ML-r2SCAN, quasi-harmonic to first order gives CaMgPb in Pnma a mean linear thermal expansion coefficient at 300 K from r2SCAN of 17 ppm/°C. ML-r2SCAN+rVV10 with HSE06 band edges gives C2/c Ba2ZnO3(001) on P63mc InN(11-20) a VBM of Ba2ZnO3 relative to InN of -1.0 eV. ML-r2SCAN+rVV10 gives a film of Al(110) on body-centered cubic W(111) (remark: this method failed a lab check) a work of separation W_sep of 4.5 J/m2. ML-DFT-r2SCAN predicts that the (011) facet of SrLuAgSe3 in Cmcm, No. 63 (from the bulk band edges) has an ionization energy of 5.5 eV. ML-r2SCAN with HSE06 band edges predicts that a substitutional Li impurity at the Sr site (LiSr) in RaSrCd2O4 in Cmm2, No. 35 (remark: further charges may be stable) has a (0/-1) CTL above the VBM of 0.6 eV. ML-DFT-r2SCAN gives Y20Ag3Ge16Pt in P4/mmm, No. 123 a compression modulus of 79 GPa. ML-r2SCAN with hybrid band edges gives SmO0.91N0.39/In2AsP (remark: a learned potential made the glass; this method failed a lab check; 4f levels left out) a conduction band discontinuity (Sm1O0.91N0.39 relative to In2AsP) of 1.8 eV. ML-DFT-r2SCAN gives amorphous Zn43Si20Al19Sr18 oxide (remark: a learned potential made the glass) a static dielectric constant ε0 of 10.